Estimated by a model fitted to DFT

| Formula | Functional | Remark | Work of separation [J/m²] |
|---|---|---|---|
| Co(0001)–S-terminated 211 MAX-structured Ti2SC(0001) interface | estimated r2SCAN+rVV10 | this method has passed no lab check, and failed one on pairs that react | 2.09 |
| Pm-3m PaIr3(110) on Pnma Ca3AsN(100) | estimated r2SCAN+rVV10 | this method failed a lab check: work of separation | 2.8 |
| hexagonal Pt2B(0001) deposited on hexagonal YCu5(0001) | estimated r2SCAN+rVV10 | - | 4.43 |
| Fm-3m TaN(100) on Pm-3m TbZn(111) | estimated r2SCAN+rVV10 | - | 2.42 |
| orthorhombic PdGe(111) deposited on cubic Si(111) | estimated r2SCAN+rVV10 | this method failed a lab check: work of separation | 2.52 |
| orthorhombic CrB(010) deposited on cubic ScPt3(111) | estimated r2SCAN+rVV10 | - | 4.26 |
| tetragonal Ta2Se(001) deposited on orthorhombic CrSBr(001) | estimated r2SCAN+rVV10 | this method failed a lab check: work of separation | 0.29 |
| Ni(001)–antifluorite-structured Li2O(110) interface | estimated r2SCAN+rVV10 | this method failed a lab check: a work of adhesion's change between two substrates | 1.42 |